# Output of a DFT surrogate for known or invented materials (not calculations)

Crystal	Space group	Method	Result
Mg2 O5 Sr3	Immm, No. 71	ML-r2SCAN+U	phonon contribution to the Helmholtz free energy (T = 100 K) 51.8 meV per atom
Cl3 Fr6 H2 I1	P-3m1, No. 164	ML-r2SCAN+rVV10	phonon contribution to the Helmholtz free energy (T = 50 K) 24.8 meV per atom
O8 S4 Ti3 Y4	C2, No. 5	ML-r2SCAN + SOC	spin-splitting parameter α of the valence band 0.0844 eV Å
Ru5 Sc4 Si1	P4/mmm, No. 123	ML-DFT (r2SCAN)	cohesive energy 5.85 eV atom⁻¹
Ca2 Cl7 Rb2 Tl1	I4/mmm, No. 139	ML-r2SCAN + SOC	spin-splitting energy ΔE (CB) 0.0 meV
Ag7Au11In2	R-3m	ML-DFT (r2SCAN)	product of resistivity and mean free path 12.3 ×10⁻¹⁶ Ω m²
Ag1 In2 La8	Immm, No. 71	ML-DFT (r2SCAN)	solar absorptivity of the opaque material 34.1 %
Sr3Au2Sb2P4	Pnn2	ML-DFT (r2SCAN)	solar absorptivity of the opaque material 58.0 %